Estimates from a network trained on simulations for known or invented materials (not calculations):

When Zn4SiSn2Se5S3 in P21/m is calculated with ML-HSE, the high-frequency dielectric constant is 6.9.

When Y3IrPt2Zn3 in P-62m is calculated with ML-r²SCAN, the formation energy from the elements is -0.9 eV atom⁻¹.

We ran ML-r2SCAN+rVV10 on Ce and Mo on each other's sites in Ce4Ag3Bi9Mo12 in I422 (charge: 0) and found that its defect formation energy E_form of a closely spaced antisite pair is 2.3 eV.

When Pt at infinite dilution in iridium (Ir) in Fm-3m is calculated with ML-r²SCAN, the solution enthalpy referenced to the pure solute element is 0.3 eV.

When amorphous Hf48Co31B21 is calculated with ML-r²SCAN (remark: a learned potential made the glass), the formation energy E_f is -0.3 eV atom⁻¹.

We ran ML-r2SCAN+rVV10 with HSE06 band edges on the KBr(100) (Fm-3m)/LaAlO3(10-14) (R-3c) interface and found that its ΔE_v (KBr relative to LaAlO3) is 0.0 eV.

When TiAu2 (116) in I41/amd is calculated with ML-RPBE, the RPBE ΔE_ads(*N) is -0.9 eV.

When amorphous indium gallium germanium oxide (In0.57Ga0.31Ge0.12O1.56) is calculated with ML-r2SCAN+rVV10 (remark: a learned potential made the glass), the formation energy E_f is -1.8 eV atom⁻¹.

We ran ML-r2SCAN+rVV10 with HSE06 band edges on Ni on Mg's site in BaMg2As2 in P-3m1 (remark: further charges may be stable) and found that its trap level E_t − E_v (+/0) is 0.2 eV.

When Ni3Te2S4 (100) in C2/m is calculated with ML-r²SCAN, the work function Φ is 5.1 eV.

When InAlP2 (110) in I-42d (from the bulk band edges) is calculated with ML-HSE, the IP is 5.9 eV.

When GdVO4 in I41/a is calculated with ML-r²SCAN, the high-frequency dielectric constant is 4.7.

We ran ML-r2SCAN+rVV10 on the NbN(100)/single-layer BiOI contact and found that its unrelaxed work of adhesion is 0.7 J m⁻².

When the GaAs0.5625Sb0.4375/CdTe heterojunction on GaSb(001) is calculated with ML-HSE06+SOC (remark: this method failed a lab check), the ΔE_c (CdTe relative to GaAs0.5625Sb0.4375) is 0.6 eV.

When double perovskite Sr2CrTaO6 is calculated with ML-r2SCAN+U, the estimated energy band gap is 2.6 eV.

When Co(0001) on NaTaO3(001) (orthorhombic perovskite structure) is calculated with ML-r2SCAN+rVV10 with HSE06 band edges, the Schottky barrier Φ_n is 0.3 eV.

When Al(111) on In2O3(0001) (corundum structure) is calculated with ML-r2SCAN+rVV10 (remark: this method failed a lab check), the ideal work of separation is 1.5 J m⁻².

We ran ML-r²SCAN on amorphous Fe-P-Ge-B (35 at.% P, 15 at.% Ge and 5 at.% B, balance Fe) (remark: a learned potential made the glass) and found that its material density is 6.0 g/cm^3.

When NiSi(001) (Pnma) deposited on TiTe2(0001) (P-3m1) is calculated with ML-r2SCAN+rVV10 (remark: this method failed a lab check), the ideal work of separation is 0.9 J m⁻².

When Mg3NF3(100) (Pm-3m) deposited on V2O5(001) (P21/m) is calculated with ML-r2SCAN+rVV10 (remark: this method failed a lab check), the ideal work of separation is 0.8 J m⁻².

We ran ML-r2SCAN+rVV10 on CdSbO3 (01-12) in R3 and found that its IP is 5.4 eV.

When a (10-10)-oriented surface of hafnium monocarbide (HfC) in P-6m2 is calculated with ML-RPBE, the RPBE adsorption energy of CO is -1.8 eV.

When GaCrO3 in Cmc21 is calculated with ML-r2SCAN+rVV10, the electron effective mass is 2.1 m_e.

We ran ML-r2SCAN+rVV10 on CsAgSBrF5 in P63mc (remark: without LO-TO splitting) and found that its highest Γ-point phonon frequency is 713 cm^-1.

When SrCa2Y6O3 in P3m1 is calculated with ML-r²SCAN, the shear elastic modulus is 25 GPa.

We ran ML-DD-r2SCANH on FrYSe2 in R-3m and found that its estimated energy band gap is 3.2 eV.

We ran an ML model of a learned potential on amorphous Sc59Si24Sr17 oxide and found that its mass density ρ_m is 3.7 g/cm^3.

We ran ML-r2SCAN with HSE06 band edges on the interface between ScP and BAs(001) (remark: this method failed a lab check) and found that its Schottky barrier Φ_n is 1.1 eV.

When copper(II) niobate (CuNb2O6) in Pbcn is calculated with ML-HSE, the estimated energy band gap is 3.7 eV.

We ran ML-HSE on Fe2WO6 in Pcca and found that its high-frequency dielectric constant is 5.7.

When Fm-3m Ag(111) on Pmn21 Te2SO7(010) is calculated with ML-r2SCAN+rVV10 with HSE06 band edges (remark: this method failed a lab check), the Schottky barrier Φ_n is 0.4 eV.

We ran ML-r2SCAN with HSE06 band edges on the manganese vacancy in CaMnBeP2 in P21/m (remark: further charges may be stable) and found that its trap level E_t − E_v (+/0) is 0.2 eV.